Machine-learning estimates, not calculations

Compound & Theory & Interfacial work of separation [J/m2] \\
\hline
dinickel silicide (001) [Pnma]/lanthanum (0001) [P63/mmc] interface & ML-predicted r2SCAN+rVV10 & 3.2 \\